Estimates, from a fitted model

Example 2.3. Cs2Sb4Zn5 has an ML-estimated thermal conductivity of 1.27 W/(m K).
The ML-estimated thermal conductivity shown by BaFLaO3Sr is 1.55 W/(m K).
Slide 4: B3Ca4LuO10 at a glance
ML-estimated total thermal conductivity: 2.02 W/(m K)
KLi2Sb is described by an ML-estimated room-temperature thermal conductivity of 7.8 W/(m K).
# room-temperature ML-estimated total thermal conductivity for Ag2YbScF8
value = '1.33 W/(m K)'
material=CuCo0.3Sn1.7S4, property=ML-estimated thermal conductivity λ, value=0.86 W m⁻¹ K⁻¹